Machine-learning estimates, not calculations

## Fm-3m Ni(111) on R-3m RbYS2(10-11)
ML-estimated r2SCAN+rVV10 results
remark: this method failed a lab check: work of separation
work of separation: 1.06 J/m²

## Fm-3m ThGe(100) on I-42d MgGeAs2(110)
ML-estimated r2SCAN+rVV10 results
remark: this method failed a lab check: work of separation
work of separation: 1.2 J/m²

## Ta2Ni(101) [I4/mcm] covered by Ir2Si(100) [Pnma]
ML-estimated r2SCAN+rVV10 results
work of separation: 5.97 J/m²

## Fd-3m LaNi2(111) on Fd-3m LiGa(100)
ML-estimated r2SCAN+rVV10 results
work of separation: 2.25 J/m²

## Hf5Al3N(10-10) [P63/mcm] covered by Au(110) [Fm-3m]
ML-estimated r2SCAN+rVV10 results
work of separation: 3.62 J/m²

## HfSiO4(101)–Ce(001) interface
ML-estimated r2SCAN+rVV10 results
remark: this method failed a lab check: a work of adhesion's change between two substrates
work of separation: 1.92 J/m²

## SrHg(111) [Pm-3m] covered by CaAg(001) [Cmcm]
ML-estimated r2SCAN+rVV10 results
work of separation: 1.29 J/m²

## Pm-3m LaSn3(100) on P21/m Ir4Si5(100)
ML-estimated r2SCAN+rVV10 results
work of separation: 2.07 J/m²

## Sn-terminated CaSnO3(010)–TiAl(101) interface
ML-estimated r2SCAN+rVV10 results
remark: this method failed a lab check: a work of adhesion's change between two substrates
work of separation: 3.62 J/m²

## Ir4Si5(100) [P21/m] covered by Bi2Ir2O7(111) [Fd-3m]
ML-estimated r2SCAN+rVV10 results
work of separation: 2.44 J/m²

## Pnma PtSi(100) on Cmce Ga(001)
ML-estimated r2SCAN+rVV10 results
work of separation: 2.08 J/m²

## Pmn21 WTe2(001) on P4/mmm TaRu(110)
ML-estimated r2SCAN+rVV10 results
work of separation: 1.56 J/m²

## Im-3m W(111) on Im-3m K(110)
ML-estimated r2SCAN+rVV10 results
work of separation: 1.16 J/m²

## ZrRu(111) [Pm-3m] covered by TiB2(0001) [P6/mmm]
ML-estimated r2SCAN+rVV10 results
work of separation: 5.9 J/m²

## R-3c ScBO3(10-11) on P42/n Ag4SiO4(110)
ML-estimated r2SCAN+rVV10 results
work of separation: 1.26 J/m²

## Zn(0001) [P63/mmc] covered by HoTl(110) [Pm-3m]
ML-estimated r2SCAN+rVV10 results
work of separation: 1.65 J/m²